Estimated by a model fitted to DFT

[surrogate hybrid DFT (HSE06)] dicopper oxide (Cu2O) in Pn-3m, iodine–vacancy defect pair (I_{O}–v_{O}) (remark: shallow levels aren't counted): (+/-) charge transition level above the VBM = 1.39 eV